Machine-learning estimates, not calculations

ML-r2SCAN+rVV10 run on hafnium(0001)/B-terminated scandium diboride (0001) (remark: this method has passed no lab check, and failed one on pairs that react) finished: work of separation = 7.8 J/m²
ML-r2SCAN+rVV10 run on tetragonal barium ditelluride (101) covered by orthorhombic Ta3S2(010) (remark: this method failed a lab check: work of separation) finished: work of separation = 0.4 J/m²
ML-r2SCAN+rVV10 run on monoclinic zinc pyrovanadate (110) covered by hexagonal Nb2AlC(0001) (remark: this method failed a lab check: work of separation) finished: work of separation = 3.5 J/m²
ML-r2SCAN+rVV10 run on P6/mmm ScB2(10-11) on Pbam Ca2SnO4(010) (remark: this method failed a lab check: work of separation) finished: work of separation = 2.6 J/m²
ML-r2SCAN+rVV10 run on C2/m Ni3Sn4(100) on P63/mmc Ta4AlC3(0001) finished: work of separation = 3.6 J/m²
ML-r2SCAN+rVV10 run on rhombohedral barium hexafluorogermanate (10-10) covered by orthorhombic Ba2ZnSb2(010) finished: work of separation = 0.4 J/m²
ML-r2SCAN+rVV10 run on D03 LaMg3(111) covered by tetragonal dititanium nitride (210) finished: work of separation = 2.3 J/m²
ML-r2SCAN+rVV10 run on tetragonal TaRu(110) covered by orthorhombic Cu3Sn(100) finished: work of separation = 3.4 J/m²
ML-r2SCAN+rVV10 run on cubic lead selenide (100) covered by NaCl-type terbium nitride (100) finished: work of separation = 0.7 J/m²
ML-r2SCAN+rVV10 run on monoclinic magnesium tungstate (110) covered by face-centered cubic thorium(110) (remark: this method failed a lab check: work of separation) finished: work of separation = 2.8 J/m²
ML-r2SCAN+rVV10 run on Fm-3m CeO2(110) on I-42d CuGaS2(101) finished: work of separation = 0.8 J/m²
ML-r2SCAN+rVV10 run on orthorhombic phosphorus(010) covered by cubic thallium bromide (110) finished: work of separation = 0.3 J/m²
ML-r2SCAN+rVV10 run on B3 beryllium telluride (110) covered by cubic Mo3Ge(110) (remark: this method failed a lab check: work of separation) finished: work of separation = 2.1 J/m²
ML-r2SCAN+rVV10 run on trigonal lanthanum oxide (0001) covered by face-centered cubic actinium(111) (remark: this method failed a lab check: work of separation) finished: work of separation = 1.4 J/m²
ML-r2SCAN+rVV10 run on tin selenide (100) [Pnma] covered by ζ-Fe2N-type ditungsten carbide (101) (remark: this method failed a lab check: work of separation) finished: work of separation = 2 J/m²
ML-r2SCAN+rVV10 run on Cmcm ScGe(001) on Aem2 Ta3S2(010) finished: work of separation = 1 J/m²